Throughout this document, values are a machine-learned model's estimates of what the named functional would produce, not calculations or measurements. Some random noise has been added.

If you need the pair binding energy (isolated defects minus complex) for neutral defects for substitutional Ba on the Ge site adjacent to substitutional Pd on the Si site in zincblende Si₀.₅Ge₀.₅ (F4̄3m, ordered alloy phase), surrogate HSE06 gives 2.2 eV.
The surrogate HSE06 prediction for the interstitial detachment energy (cost of moving the added interstitial far from the cluster, all species neutral) of α-Ge containing a single Ta interstitial attached to a vacancy decorated with three Be on adjacent substitutional sites is 2.74 eV.
In the surrogate HSE06 description of an extra Fe atom between lattice sites added to a dopant-vacancy complex of composition B4V in elemental silicon-I, the interstitial trapping energy (energy before capture minus energy after, neutral charge states throughout) is 1.9 eV.
Evaluating the binding energy (positive if they attract) (between neutral defects) for Se on Si's site next to W on Si's site in diamond cubic Si (Fd-3m) with surrogate HSE06 gives 1.95 eV.
For the defect in Ge made by adding W at an interstitial site to the vacancy-centred MgV cluster, surrogate HSE06 gives the interstitial binding energy (relative to the existing neutral cluster and a distant neutral interstitial, positive if bound) as 2.7 eV.
With the surrogate HSE06 functional, the E<sub>b</sub> (positive = bound) for neutral pair from neutral constituents for As on Ge's site next to vanadium on Ge's site in zinc-blende SiGe (F-43m, an ordered alloy) works out to 0.9 eV.
The surrogate HSE06 pair binding energy for neutral pair from neutral constituents (positive means attraction) for a nearest-neighbor W_Ge–C_Ge pair in zinc-blende Si0.5Ge0.5 (an ordered alloy) is 0.1 eV.
According to surrogate HSE06, the interstitial trapping energy for a single H interstitial held at a vacancy with three Al on neighbouring lattice sites in diamond-cubic germanium (No. 227) (remark: all defects neutral) equals 2.2 eV.
The surrogate HSE06 prediction for the E_bind (positive = bound) for neutral pair from neutral constituents of the Te_Ge–Fe_Ge complex in diamond-cubic Ge (Fd-3m, #227) is 2.0 eV.
For the binding energy (positive if they attract) (between neutral defects) for the Cd-Cl pair (Cd$_{Si}$–Cl$_{Si}$) in diamond cubic Si, the surrogate HSE06 value is about 2.7 eV.
The surrogate HSE06 result for the binding energy of the complex for neutral pair from neutral constituents (positive if bound) of interstitial Nb next to interstitial vanadium in zinc-blende SiGe (F-43m, an ordered alloy) is 0.4 eV.
For reference, the surrogate HSE06 binding energy of the complex (energy cost of separating the pair) for neutral defects for the tungsten-tungsten pair (W_Ge–W_Ge) in Ge (germanium) is 1.7 eV.
Within the surrogate HSE06 approximation, the trap binding energy (last interstitial only, all species neutral, positive if trapped) for an interstitial Hf atom trapped by a complex of one vacancy and one As on adjoining lattice sites in diamond cubic silicon takes the value 3.3 eV.
Within surrogate HSE06, the binding energy of the added interstitial for the defect in diamond-cubic germanium (Fd-3m) made by adding the Mo interstitial to the BeV complex (remark: all defects neutral) comes to about 3.1 eV.
